Machine-learning estimates, not calculations

ML-estimated r2SCAN+rVV10 gives NiGe(101) deposited on Bi(0001) an interfacial work of separation of 1.1 J m⁻².
ML-estimated r2SCAN+rVV10 gives C2/m Ni3Sn4(001) on P4mm BaTiO3(100) (remark: this method failed a lab check: work of separation) an interfacial work of separation of 1.4 J m⁻².
ML-estimated r2SCAN+rVV10 gives CuPd(110) on a Pd$_{2}$Si(11$\bar{2}$1) substrate (remark: this method has passed no lab check, and failed one on pairs that react) an interfacial work of separation of 3.2 J m⁻².
ML-estimated r2SCAN+rVV10 predicts that LaH$_{2}$(111) deposited on MoGe$_{2}$(001) has an interfacial work of separation of 2.3 J m⁻².
ML-estimated r2SCAN+rVV10 gives ZrS(001) deposited on fcc Co(110) an interfacial work of separation of 2.3 J m⁻².
ML-estimated r2SCAN+rVV10 predicts that R-3m Sb(0001) on P63/mcm Nb5N6(0001) has an interfacial work of separation of 1.5 J m⁻².
ML-estimated r2SCAN+rVV10 predicts that Ti(10$\bar{1}$1) deposited on BaZnF$_{4}$(010) (remark: this method failed a lab check: work of separation) has an interfacial work of separation of 1 J m⁻².
ML-estimated r2SCAN+rVV10 predicts that Cmcm AgCuS(110) on I4/mmm Sr2TiO4(001) has an interfacial work of separation of 0.9 J m⁻².
ML-estimated r2SCAN+rVV10 gives TmAu(100) deposited on c-BN(100) (remark: this method failed a lab check: work of separation) an interfacial work of separation of 3.8 J m⁻².
ML-estimated r2SCAN+rVV10 predicts that V$_{5}$Si$_{3}$(100) deposited on TiC(100) has an interfacial work of separation of 3.4 J m⁻².
ML-estimated r2SCAN+rVV10 gives Pt$_{2}$Si$_{3}$(10$\bar{1}$0) deposited on TiN(100) an interfacial work of separation of 1.6 J m⁻².
ML-estimated r2SCAN+rVV10 gives SrBi$_{2}$Ta$_{2}$O$_{9}$(100) deposited on BaMoO$_{4}$(001) an interfacial work of separation of 1 J m⁻².
ML-estimated r2SCAN+rVV10 predicts that Cr(110) on a CoSi$_{2}$(111) substrate (remark: this method has passed no lab check, and failed one on pairs that react) has an interfacial work of separation of 3.9 J m⁻².
ML-estimated r2SCAN+rVV10 gives hexagonal Co(10$\bar{1}$0) deposited on Ba$_{5}$Nb$_{4}$O$_{15}$(0001) (remark: this method failed a lab check: work of separation) an interfacial work of separation of 0.7 J m⁻².
ML-estimated r2SCAN+rVV10 predicts that NbP(001) deposited on NaF(100) (remark: this method failed a lab check: work of separation) has an interfacial work of separation of 1.2 J m⁻².
ML-estimated r2SCAN+rVV10 gives ThNi$_{2}$(10$\bar{1}$1) deposited on LaMg(100) an interfacial work of separation of 2.2 J m⁻².
ML-estimated r2SCAN+rVV10 predicts that Hf$_{5}$Te$_{4}$(110) deposited on OsAs$_{2}$(010) (remark: this method failed a lab check: work of separation) has an interfacial work of separation of 1.2 J m⁻².
ML-estimated r2SCAN+rVV10 gives YB$_{12}$(110) deposited on Ru$_{2}$Si(010) an interfacial work of separation of 4.4 J m⁻².
ML-estimated r2SCAN+rVV10 predicts that CoGa(110) deposited on Ge(110) (remark: this method failed a lab check: work of separation) has an interfacial work of separation of 2.2 J m⁻².
ML-estimated r2SCAN+rVV10 gives Ce(111) on a rutile-structured GeO$_{2}$(100) substrate (remark: this method failed a lab check: a work of adhesion's change between two substrates) an interfacial work of separation of 4.1 J m⁻².
ML-estimated r2SCAN+rVV10 gives LiBr(110) deposited on CdCl$_{2}$(0001) an interfacial work of separation of 0.2 J m⁻².
ML-estimated r2SCAN+rVV10 gives Ti$_{5}$Al$_{2}$C$_{3}$(0001) deposited on CoSn$_{2}$(100) an interfacial work of separation of 3 J m⁻².
ML-estimated r2SCAN+rVV10 predicts that Hf(10$\bar{1}$1) deposited on Ni$_{3}$Sn$_{4}$(001) has an interfacial work of separation of 3.4 J m⁻².
ML-estimated r2SCAN+rVV10 predicts that LuMg(111) deposited on V$_{3}$S(110) has an interfacial work of separation of 2.5 J m⁻².